We used a machine-learned model to estimate what the named method would give for every value below; these are not calculations or measurements. Some random noise has been added.

This section concerns the Ru_i defect as a nearest neighbour of a single Ag atom replacing Ge in Ge, whose complex binding energy (sum of the two neutral formation energies minus that of the neutral pair) in estimated HSE06 is 1.6 eV.
The value we adopt for the estimated HSE06 sequential binding energy (energy with which the preformed neutral cluster holds one further neutral interstitial) of the defect in germanium made by adding an extra N atom between lattice sites to the dopant-decorated vacancy Ga4V is about 5.2 eV.
In the estimated HSE06 description of substitutional Sn on the Ge site with the Nb_i defect as its nearest neighbour in Ge, the association energy (energy released on pairing, with all species neutral) is 0.6 eV.
In this work, the trapping energy (energy released when the neutral cluster binds one more neutral interstitial) for Ge containing Zn at an interstitial site attached to a vacant site bordered by three N in substitutional positions at the estimated HSE06 level is 3.10 eV.
For a complex of one vacancy and three Sb on adjoining lattice sites in Ge after capturing interstitial Ta, the estimated HSE06 capture energy (drop in energy on adding one neutral interstitial to the neutral cluster) is 2.2 eV.
Within the estimated HSE06 approximation, the binding energy for the Sc-on-Ge substitution next to one La atom in place of a host Ge atom in SiGe, ordered as zinc blende (the real alloy is random) (remark: all defects neutral) takes the value 1.33 eV.
The estimated HSE06 data give the defect-pair binding energy (all species neutral, positive for attraction) for an extra Hf atom between lattice sites as a nearest neighbour of the Be_Si substitutional defect in SiGe, ordered as zinc blende (the real alloy is random) as 2.2 eV.
According to estimated HSE06, the neutral complex binding energy for SiGe, ordered as zinc blende (the real alloy is random) containing one Fe atom in an interstitial position and one Se atom in place of a host Si atom as nearest neighbours equals 0.7 eV.
If estimated HSE06 is used for the N-on-Si substitution and the Cr_Si substitutional defect side by side in SiGe, ordered as zinc blende (the real alloy is random), the resulting binding energy (separated minus paired, all defects neutral) is about 1.6 eV.
